Estimates for ideal, clean interfaces

Crystal & Functional & Remark & Ideal work of separation [J/m²] \\
\hline
Cu$_3$Au(111) coating on spinel-type ZnGa$_2$O$_4$(001) & ML-predicted r2SCAN+rVV10 & this method failed a lab check: a work of adhesion's change between two substrates & 1.16 \\
cubic FeRh(100) deposited on cubic ZrB$_{12}$(110) & ML-predicted r2SCAN+rVV10 & - & 5.02 \\